# Approximate values from a learned model for materials that may not exist (not first-principles results)

Crystal & Functional & Remark & Ideal work of separation [J/m2] \\
\hline
P4/mmm MnIr(110) grown on P63mc indium nitride (10-10) & ML-r²SCAN+rVV10 & this method failed a lab check & 2.78 \\
R-3m yttrium oxyfluoride (0001) grown on P-421m barium triselenide (100) & ML-r²SCAN+rVV10 & this method failed a lab check & 0.35 \\
F-43m gallium phosphide (110) grown on Pm-3m FeNi3(110), fit 3 & ML-r²SCAN+rVV10 & this method failed a lab check & 3.06 \\
P63/mmc cadmium(10-10) grown on Cmc21 disilicon dinitride oxide (110) & ML-r²SCAN+rVV10 & this method failed a lab check & 1.27 \\
Pnma germanium monosulfide (100) grown on P4mm barium titanate (100) & ML-r²SCAN+rVV10 & this method failed a lab check & 0.63 \\
R-3 yttrium iodide (0001) grown on Cmce phosphorus(010) & ML-r²SCAN+rVV10 & this method failed a lab check & 0.22 \\
Fm-3m barium fluoride (111) grown on Pm-3m strontium titanate (100) & ML-r²SCAN+rVV10 & this method failed a lab check & 0.92 \\
P4/mmm iron platinum (001) grown on P21/m Zn3Mo2O9(001) & ML-r²SCAN+rVV10 & this method failed a lab check & 1.89 \\
Fd-3m Ti2C(100) on Cmce LaOS(110) & ML-r²SCAN+rVV10 & this method failed a lab check & 2.33 \\
I-42d silica(100) grown on P-3m1 BaMg2P2(0001) & ML-r²SCAN+rVV10 & this method failed a lab check & 1.86 \\
Fm-3m thorium dioxide (110) grown on Fm-3m tantalum nitride (100) & ML-r²SCAN+rVV10 & this method failed a lab check & 1.57 \\
P63/mmc niobium gallium carbide (0001) grown on I-42d copper indium telluride (110), fit 2 & ML-r²SCAN+rVV10 & this method failed a lab check & 2.53 \\